Output of a DFT surrogate for materials that may not exist.

With ML-DFT-r2SCAN, we obtain for the (010) surface of Ba2Si5N8 (space group Pmn21) (from the bulk band edges) a VBM depth below vacuum of 3.60 eV. Calculations on the (001) face of InTaO4 (space group C2/m, No. 12) (from the bulk band edges) with ML-DFT-r2SCAN yield a VBM depth below vacuum of 7.03 eV. With ML-DFT-HSE06, we obtain for the (010) face of CuAuGeSe3 (space group Fdd2, No. 43) (from the bulk band edges) a VBM depth below vacuum of 5.76 eV. Calculations on the (221) face of CdInGaTeSe3 (space group P1, No. 1) (from the bulk band edges) with ML-DFT-HSE06 yield a VBM depth below vacuum of 6.27 eV. With ML-DFT-HSE06, we obtain for the (021) face of BaGa2O5 (space group Pmmn, No. 59) (from the bulk band edges) a VBM depth below vacuum of 6.82 eV. Calculations on the (110) face of RbFeP2O7 (space group P21/c, No. 14) (from the bulk band edges) with ML-r2SCAN+U yield a VBM depth below vacuum of 6.84 eV. With ML-DFT-r2SCAN, we obtain for the (100) face of SnSiF6 (space group Fm-3m, No. 225) (from the bulk band edges) a VBM depth below vacuum of 8.33 eV. Calculations on the (0001) face of FrMgSnF6 (space group P312, No. 149) (from the bulk band edges) with ML-r2SCAN+U yield a VBM depth below vacuum of 4.08 eV. Calculations on the (010) face of TiTa2O7 (space group Cm, No. 8) (from the bulk band edges) with ML-DFT-r2SCAN yield a VBM depth below vacuum of 7.50 eV. With ML-DFT-HSE06, we obtain for the (100) face of SrBi2B4O10 (space group P-1, No. 2) (from the bulk band edges) a VBM depth below vacuum of 6.73 eV. Calculations on the (100) face of schafarzikite-type CoSb2O4 (from the bulk band edges) with ML-r2SCAN+U yield a VBM depth below vacuum of 6.53 eV. With ML-DFT-r2SCAN, we obtain for the (0001) surface of AuRhO2 (space group P63/mmc) (from the bulk band edges) a VBM depth below vacuum of 5.84 eV. With ML-DFT-HSE06, we obtain for the (010) face of SrCa2Ge3O9 (space group P-1, No. 2) (from the bulk band edges) a VBM depth below vacuum of 7.59 eV. Calculations on the (11-25) face of LiTiNb6Al3O15 (space group P31, No. 144) (from the bulk band edges) with ML-DFT-HSE06 yield a VBM depth below vacuum of 4.38 eV. Calculations on the (010) face of Sr(H2SeO4)2(HSeO4)2 (space group P-1, No. 2) (from the bulk band edges) with ML-DFT-HSE06 yield a VBM depth below vacuum of 9.23 eV. Calculations on the (001) face of Mg2TeSe (space group I-42d, No. 122) (from the bulk band edges) with ML-DFT-HSE06 yield a VBM depth below vacuum of 6.95 eV.